Estimates for ideal, clean interfaces

{"compound": "Pm-3m TiRe(110) on Pnma SnS(100)", "method": "ML-r2SCAN+rVV10", "remark": "this method failed a lab check: work of separation", "ideal work of separation (W_sep) [J/m2]": 2.87}
{"compound": "Hf3AlN(001) [Cmcm] grown on Ta2B(101) [I4/mcm]", "method": "ML-r2SCAN+rVV10", "ideal work of separation (W_sep) [J/m2]": 3.71}
{"compound": "Mo5Ge3(110) [I4/mcm] grown on NbIr(101) [P4/mmm]", "method": "ML-r2SCAN+rVV10", "ideal work of separation (W_sep) [J/m2]": 4.25}
{"compound": "Zn(0001) [P63/mmc] grown on Ti3Se4(10-10) [P63/m]", "method": "ML-r2SCAN+rVV10", "ideal work of separation (W_sep) [J/m2]": 1.09}
{"compound": "NbB2(0001) [P6/mmm] grown on SrF2(111) [Fm-3m]", "method": "ML-r2SCAN+rVV10", "remark": "this method failed a lab check: work of separation", "ideal work of separation (W_sep) [J/m2]": 0.64}
{"compound": "P-3m1 Sc2C(10-10) on P-62m Pd2Si(11-21)", "method": "ML-r2SCAN+rVV10", "ideal work of separation (W_sep) [J/m2]": 2.91}
{"compound": "Cu(110) [Fm-3m] grown on AlInN2(100) [Pmc21] [wurtzite (11-20)]", "method": "ML-r2SCAN+rVV10", "remark": "this method failed a lab check: work of separation", "ideal work of separation (W_sep) [J/m2]": 2.11}
{"compound": "LuRh2(111) [Fd-3m] grown on CoB(001) [Pnma]", "method": "ML-r2SCAN+rVV10", "ideal work of separation (W_sep) [J/m2]": 4.54}
{"compound": "TaRu(110) [P4/mmm] grown on V3Si(111) [Pm-3n]", "method": "ML-r2SCAN+rVV10", "ideal work of separation (W_sep) [J/m2]": 4.55}
{"compound": "MnP-type NiGe(011) with a NiAl(110) overlayer", "method": "ML-r2SCAN+rVV10", "remark": "this method has passed no lab check, and failed one on pairs that react", "separation work [J/m2]": 2.55}
{"compound": "Mg(0001) [P63/mmc] grown on YSi2(103) [I41/amd]", "method": "ML-r2SCAN+rVV10", "ideal work of separation (W_sep) [J/m2]": 1.38}
{"compound": "Co2FeAl(111) [Fm-3m] grown on BaO2(110) [I4/mmm]", "method": "ML-r2SCAN+rVV10", "remark": "this method failed a lab check: work of separation", "ideal work of separation (W_sep) [J/m2]": 2.93}
{"compound": "ThSe(100) [Fm-3m] grown on BaTiO3(010) [Amm2]", "method": "ML-r2SCAN+rVV10", "remark": "this method failed a lab check: work of separation", "ideal work of separation (W_sep) [J/m2]": 1.52}
{"compound": "TaN(10-10) [P-62m] grown on NbN(10-10) [P-6m2]", "method": "ML-r2SCAN+rVV10", "ideal work of separation (W_sep) [J/m2]": 3.68}
{"compound": "Bi2In4S9(001) [P21/m] grown on BP(110) [F-43m]", "method": "ML-r2SCAN+rVV10", "ideal work of separation (W_sep) [J/m2]": 1.08}
{"compound": "Pm-3m YbHg(110) on I4/mmm Ba4As2O(101)", "method": "ML-r2SCAN+rVV10", "remark": "this method failed a lab check: work of separation", "ideal work of separation (W_sep) [J/m2]": 1.04}
{"compound": "Fm-3m Ag(111) on Fm-3m YPo(100)", "method": "ML-r2SCAN+rVV10", "ideal work of separation (W_sep) [J/m2]": 1.19}
{"compound": "Lu(0001) [P63/mmc] grown on PbS(100) [Fm-3m]", "method": "ML-r2SCAN+rVV10", "remark": "this method failed a lab check: work of separation", "ideal work of separation (W_sep) [J/m2]": 2.57}
{"compound": "Fm-3m SrS(100) on I-42d CuInTe2(110)", "method": "ML-r2SCAN+rVV10", "ideal work of separation (W_sep) [J/m2]": 0.42}
{"compound": "CoSi(110) [P213] grown on BN(110) [F-43m]", "method": "ML-r2SCAN+rVV10", "remark": "this method failed a lab check: work of separation", "ideal work of separation (W_sep) [J/m2]": 1.64}
{"compound": "wurtzite-type GaN(11−20) with an Ir(001) overlayer", "method": "ML-r2SCAN+rVV10", "remark": "this method failed its lab check", "separation work [J/m2]": 2.75}
{"compound": "P63/mmc InGaO3(0001) on P3121 BaZnO2(10-10)", "method": "ML-r2SCAN+rVV10", "ideal work of separation (W_sep) [J/m2]": 2.36}
{"compound": "ZrTe5(010) [Cmcm] grown on Bi2O2Te(101) [I4/mmm]", "method": "ML-r2SCAN+rVV10", "remark": "this method failed a lab check: work of separation", "ideal work of separation (W_sep) [J/m2]": 0.28}
{"compound": "CrO2(110) [P42/mnm] grown on Pt6Si5(001) [P21/m]", "method": "ML-r2SCAN+rVV10", "ideal work of separation (W_sep) [J/m2]": 2.98}